ML-r²SCAN gives In3Mo on amorphous HfO2 (remark: a learned potential made the glass; this method failed a lab check) a Φ_m,eff of 3.98 eV.
ML-r²SCAN+U predicts that SrCo2SbF8 (space group P-1) has an estimated band gap of 0.00 eV.
ML-r²SCAN gives amorphous silicon magnesium tantalum oxynitride (Mg/(Si+Mg+Ta) = 0.38, Ta/(Si+Mg+Ta) = 0.11, N/(N+O) = 0.12) (remark: a learned potential made the glass) a per-atom formation energy of -2.68 eV atom⁻¹.
ML-r²SCAN gives Ca12Co10Te12Pd5 (space group P4/mmm) a K_0 of 59 GPa.